ML estimates for materials that may not exist (not calculations).

At the ML-r2SCAN+rVV10 level, hexagonal MgBe3Te4 (space group #186) shows an effective mass of a hole (m*_h) of 0.62 m_0.

According to ML-r2SCAN, rhombohedral C18H16O6 (space group #148) has an effective mass of a hole (m*_h) of 7.6 m_0.

At the ML-r2SCAN level, hexagonal Ca2Cr2N5 (space group #181) shows an effective mass of a hole (m*_h) of 4.5 m_0.

At the ML-r2SCAN level, orthorhombic Al8Se9S3O48 (space group #46) shows an effective mass of a hole (m*_h) of 18.0 m_0.

According to ML-r2SCAN, orthorhombic Li3AlF6 (space group #33) has an effective mass of a hole (m*_h) of 13.8 m_0.

At the ML-r2SCAN+U level, monoclinic Rb5Fe2O8F6 (space group #7) shows an effective mass of a hole (m*_h) of 26.5 m_0.

According to ML-r2SCAN, tetragonal Sr2Li2TeSeF2 (space group #99) has an effective mass of a hole (m*_h) of 0.81 m_0.

According to ML-r2SCAN+rVV10, rhombohedral Ir4Se3SI4 (space group #146) has an effective mass of a hole (m*_h) of 1.40 m_0.